# Output of a DFT surrogate for known or invented materials

Formula & Symmetry & System & Method & Remark & Result \\
\hline
amorphous Co82Zr10Fe8 & - & - & ML-r2SCAN & a learned potential made the glass & mass density (ρ) 8.5 g cm⁻³ \\
Sr2Zr3O6(O2) & P21 & (10-1) surface & ML-r2SCAN & - & valence band maximum below the vacuum level 5.3 eV \\
amorphous As–Te–Se (21 at.% As, 75 at.% Te and 4 at.% Se) & - & - & ML-HSE06 & a learned potential made the glass & predicted band gap excluding tail states 1.2 eV \\
Sb(0001) on SnO2(101) (rutile structure) & - & - & ML-r2SCAN+rVV10 & this method failed a lab check & separation work 0.6 J m⁻² \\
orthorhombic HfAl24Ga2CuTc & Imma & (013) facet & ML-r2SCAN & - & E_vac − E_F 4.2 eV \\
amorphous Y0.8Al0.2O1.5/3C-SiC insulator-semiconductor interface & - & - & ML-r2SCAN with hybrid band edges & a learned potential made the glass; this method failed a lab check & electron tunneling barrier 2.9 eV \\
monoclinic Mg3Mo2O9 & C2/c & - & ML-HSEsol & without LO-TO splitting & highest optical phonon frequency at Γ 1017 cm-1 \\
rhombohedral YCu3Te3 & R-3 & - & ML-r2SCAN & - & shear modulus G 23 GPa \\
tetragonal Ca2LaP3Ir3 & I41md & - & ML-r2SCAN & - & shear modulus G 65 GPa \\
LaP2O6F & P-1 & (010) surface & ML-r2SCAN+rVV10 & - & valence band maximum below the vacuum level 8.2 eV \\
trigonal BaHf2Mg3Ga12Pt2 & P3m1 & - & ML-r2SCAN & - & incompressibility 87 GPa \\
tetragonal Ca3TaTe2 & I4/mmm & (101) facet & ML-r2SCAN+rVV10 & - & E_vac − E_F 2.9 eV \\
cubic MgMo2O4 & Fd-3m & - & ML-r2SCAN+U & without LO-TO splitting & highest optical phonon frequency at Γ 622 cm-1 \\
rhombohedral Ge19Te8 & R3c & Y substituting for Ge & an ML model of the study of a defect (r2SCAN, against HSE06's band edges) & further charges may be stable & ΔH_f of the defect at E_F = E_VBM + E_g/2 in its most favorable growth limit 2.2 eV \\
triclinic K2Sr4V3C4N4 & P-1 & (1-10) facet & ML-r2SCAN & - & surface energy per unit area 0.5 J m⁻² \\
amorphous As11Te53Se36 & - & - & ML-r2SCAN+rVV10 & a learned potential made the glass & Young's modulus of elasticity 17 GPa \\
triclinic C6H2Cl3NS2 & P-1 & - & ML-r2SCAN+rVV10 & - & effective mass (holes) 5 m0 \\
hexagonal LuZrSc4 & P-62m & (11-21) facet & ML-r2SCAN+rVV10 & - & surface energy per unit area 1.5 J m⁻² \\
CaPtW2N2 & P-4 & (001) surface & ML-PBEsol & - & E_vac − E_F 2.3 eV \\
tetragonal Y8As3PSe3 & I4/mcm & - & ML-r2SCAN+rVV10 & - & ΔE_f -1.8 eV per atom \\
trigonal B5C36N5 & P3m1 & (11-20) facet & ML-r2SCAN & - & surface energy per unit area 3.4 J m⁻² \\
Ti5Si3/GaN(0001) interface & - & - & ML-r2SCAN with HSE06 band edges & this method failed a lab check & barrier height Φ_Bn 0.2 eV \\
amorphous Sb–Se–S (10 at.% Sb, 24 at.% Se and 66 at.% S) & - & - & ML-r2SCAN+rVV10 & a learned potential made the glass & formation energy E_f 0.1 eV per atom \\
HfZrS6 homobilayer & - & - & ML-r2SCAN+rVV10 & this method failed a lab check & work of adhesion (W_ad) 0.32 J m⁻² \\
tetragonal ScCaPd2 & P4/mmm & - & ML-r2SCAN & - & predicted E_gap 0.0 eV \\
rhombohedral Y3Sc9Ge2Sb10 & R3m & - & ML-r2SCAN & - & incompressibility 69 GPa \\
amorphous Al–C–N (30 at.% Al, 16 at.% C and 54 at.% N, density 2.818 g/cm³) & - & - & ML-r2SCAN+rVV10 & a learned potential made the glass & Young's modulus of elasticity 299 GPa \\
triclinic Li5V6O18 & P1 & - & ML-r2SCAN & - & average electron effective mass 13 m0 \\
LaW2SiC & Cmcm & (110) surface & ML-r2SCAN+rVV10 & - & surface energy per unit area 2.2 J m⁻² \\
Ge(TeO3)2 & Pa-3 & neutral O vacancy, O-rich & ML-r2SCAN & - & E_form 3.3 eV \\
trigonal TlGa11As12 & P3m1 & (0001) facet & ML-r2SCAN & - & surface energy per unit area 0.7 J m⁻² \\
tetragonal Au8Ge & I4/mmm & - & ML-r2SCAN, quasi-harmonic to first order & - & average linear CTE at 300 K (r2SCAN) 19 10⁻⁶/K \\